Machine-learning estimates, not calculations

| Formula | Functional | Remark | Interface separation energy [J m⁻²] |
|---|---|---|---|
| AuSn (10-11)/Mo3B2 (100) interface | ML-r²SCAN+rVV10 | - | 3.04 |
| AuSn4 (001)/FeNi3 (111) interface | ML-r²SCAN+rVV10 | - | 2.64 |
| CuAu3 (111)/Cu (110) interface | ML-r²SCAN+rVV10 | - | 3 |
| P6/mmm YCu5(0001) on P63/mmc Tl(0001) | ML-r²SCAN+rVV10 | - | 1.75 |
| Nb2B3 (010)/WN (10-10) interface | ML-r²SCAN+rVV10 | - | 3.57 |
| YAg (100)/wurtzite CuI (11-20) interface | ML-r²SCAN+rVV10 | this method failed a lab check: work of separation | 1.82 |
| R-3m B6As(0001) on P63/mmc Zr2N2S(0001) | ML-r²SCAN+rVV10 | - | 2.91 |
| P-3m1 CaZn2P2(10-11) on P-3m1 MgAl2C2(10-11) | ML-r²SCAN+rVV10 | - | 1.06 |
| YI3 (0001)/cubic ZnS (100) interface | ML-r²SCAN+rVV10 | - | 0.25 |
| Gd3NbO7 (100)/Y3TaO7 (100) interface | ML-r²SCAN+rVV10 | - | 2.17 |
| Cu (111)/ZrAl3 (001) interface | ML-r²SCAN+rVV10 | - | 3.25 |
| I4/mmm SrGa4(103) on Fm-3m NbN(100) | ML-r²SCAN+rVV10 | - | 1.22 |
| NaF (100)/rhombohedral Ga2O3 (10-11) interface | ML-r²SCAN+rVV10 | - | 0.63 |
| Ir (111)/Nb5N6 (10-12) interface | ML-r²SCAN+rVV10 | - | 2.98 |
| YF3 (010)/CdZnTe2 (112) [zincblende (110)] interface | ML-r²SCAN+rVV10 | - | 0.32 |
| P4/mmm TiAl(001) on P63/mmc Ti2InN(10-10) | ML-r²SCAN+rVV10 | - | 2.65 |